Machine-learning estimates.

Formula & Theory & Remark & Electron barrier [eV] \\
\hline
interface between TiCu2Al and N-terminated diamond(110) & ML-r²SCAN with HSE06 band edges & this method failed a lab check & 2.51 \\
interface between Hf3Si2 and 4H-SiC(0001) & ML-r²SCAN with HSE06 band edges & this method failed a lab check & 0.94 \\
GdSi on In2AsP(001) & ML-r²SCAN with HSE06 band edges & this method failed a lab check; 4f levels left out & -0.24 \\
interface between iron and diamond(001) & ML-r²SCAN with HSE06 band edges & this method failed a lab check & 4.09 \\
interface between palladium diantimonide and α-Ga2O3(0001) & ML-r²SCAN with HSE06 band edges & this method failed a lab check & 1.88 \\
interface between Zr2Pd and SiGe(110) & ML-r²SCAN with HSE06 band edges & this method failed a lab check & 0.55 \\
LaTe on InGaAs2(001) & ML-r²SCAN with HSE06 band edges & this method failed a lab check & -0.18 \\
interface between titanium monoselenide and InGaP2(001) & ML-r²SCAN with HSE06 band edges & this method failed a lab check & 0.92 \\
RhSb on InP(001) & ML-r²SCAN with HSE06 band edges & this method failed a lab check & 0.43 \\
interface between V3Sn and β-Ga2O3(-201) & ML-r²SCAN with HSE06 band edges & this method failed a lab check & -0.07 \\
interface between ErPt2 and aluminum nitride (10-10) & ML-r²SCAN with HSE06 band edges & this method failed a lab check; 4f levels left out & 3.08 \\
interface between RhSn2 and boron arsenide (110) & ML-r²SCAN with HSE06 band edges & this method failed a lab check & 1.51 \\
TiCu on β-Ga2O3(001) & ML-r²SCAN with HSE06 band edges & this method failed a lab check & -0.07 \\
Ti2N on GaAs(001) & ML-r²SCAN with HSE06 band edges & this method failed a lab check & 0.61 \\
interface between ZrRu and silicon(110), with Ge segregated at the interface & ML-r²SCAN with HSE06 band edges & this method failed a lab check & 0.38 \\
interface between dimolybdenum carbide and SiGe(110) & ML-r²SCAN with HSE06 band edges & this method failed a lab check & 0.61 \\
ErS on Ge(111) & ML-r²SCAN with HSE06 band edges & this method failed a lab check; 4f levels left out & 0.61 \\
interface between diplatinum silicide and 4H-SiC(000-1) & ML-r²SCAN with HSE06 band edges & this method failed a lab check & 1.18 \\
Au2Pb on 6H-SiC(000-1) & ML-r²SCAN with HSE06 band edges & this method failed a lab check & 1.15 \\
interface between La3Sn7 and cadmium sulfide (000-1) & ML-r²SCAN with HSE06 band edges & this method failed a lab check & -0.01 \\
SrSi on diamond(111) & ML-r²SCAN with HSE06 band edges & this method failed a lab check & 3.82 \\
interface between LaRh3 and c-BN(001) & ML-r²SCAN with HSE06 band edges & this method failed a lab check & 3.96 \\
interface between iridium monosilicide and c-BN(001) & ML-r²SCAN with HSE06 band edges & this method failed a lab check & 3.28 \\
interface between strontium monogermanide and InGaAs2(001) & ML-r²SCAN with HSE06 band edges & this method failed a lab check & -0.37 \\
interface between PdSn4 and germanium(111) & ML-r²SCAN with HSE06 band edges & this method failed a lab check & 0.68 \\
interface between titanium trialuminide and SiGe(110) & ML-r²SCAN with HSE06 band edges & this method failed a lab check & 0.54 \\
interface between Hf2Pd and silicon(110) & ML-r²SCAN with HSE06 band edges & this method failed a lab check & 0.34 \\
TiOs on diamond(111) & ML-r²SCAN with HSE06 band edges & this method failed a lab check & 4.13 \\
interface between Sc2Pt and SiGe(110) & ML-r²SCAN with HSE06 band edges & this method failed a lab check & 0.49 \\
interface between tetraberyllium boride and germanium(110) & ML-r²SCAN with HSE06 band edges & this method failed a lab check & 0.39 \\
interface between vanadium disilicide and α-Ga2O3(0001) & ML-r²SCAN with HSE06 band edges & this method failed a lab check & 0.35 \\
YIr on AlGaN2(10-10) & ML-r²SCAN with HSE06 band edges & this method failed a lab check & 1.77 \\